ML-r²SCAN+rVV10 predicts that amorphous Ge–Te–Se (22 at.% Ge, 68 at.% Te and 10 at.% Se) (remark: a learned potential made the glass) has a density of 5.3 g/cm³. ML-r²SCAN+rVV10 gives amorphous Si–Sb–Te–Se (28 at.% Si, 21 at.% Sb, 33 at.% Te and 18 at.% Se) (remark: a learned potential made the glass) a density of 4.5 g/cm³.